According to ML-r2SCAN+U shifted to the HSE06 gap, CaAcZr2O8 (Pm) has a refractive index at 589 nm (along c) of 2.04.